Estimates, from a fitted model

For each compound: ML-estimated c lattice parameter [Å]; ML-estimated atomic volume Ω [Å³]; ML-estimated Debye temperature [K]; ML-estimated heat of formation [eV per atom]; ML-estimated thermal conductivity κ [W/mK]
Sr6Lu2W3O18 (R-3m) is 15.96 13.50 380 -3.1 1.86
Mn0.96Fe0.04NiGe (P63/mmc) is 5.52 13.04 372 -0.31 8.0
Cd2Ge0.97Sn0.03SiAs4 (I-4) is 11.03 24.2 261 -0.16 3.43
CeCo8Mg4Pt (I4/mcm) is 10.58 14.53 325 -0.22 9.5
LiO8TbW2 (I41/a) is 12.25 12.30 338 -2.7 2.77
HInKO5P (P43212) is 10.71 12.72 386 -2.2 1.84
Br2Li3 (R-3m) is 13.49 20.1 266 -1.6 10.0
Ba2F2Mn2OTe2 (I4/mmm) is 22.17 22.1 207 -2.4 1.52
Hg2Co12P7 (P-6) is 3.827 12.07 404 -0.47 2.89
ClEu2H3 (P-3m1) is 6.67 16.52 278 -1.2 3.51
SmCdGa (P-62m) is 4.039 22.9 295 -0.56 2.21
In1.44Co3Sn0.56S2 (R-3m) is 15.14 15.77 348 -0.40 2.42
CCo3K2P2S11 (P63/m) is 9.93 22.1 235 -0.63 1.39
Nb2Ge0.24As0.76C (P63/mmc) is 13.37 14.01 488 -0.72 21.1
BaSeSi3 (I4mm) is 13.57 23.8 324 -0.73 3.05
Rb2BaNi2C8N8 (P4/mmm) is 9.66 18.41 256 -0.17 2.24